Surrogate-model predictions

Task: estimate the surrogate r2SCAN+rVV10 result for AlB2-type YSi$_2$ (10-11)/orthorhombic Fe$_3$Al$_2$Si$_4$ (001).
Answer: work of separation 2.65 J/m²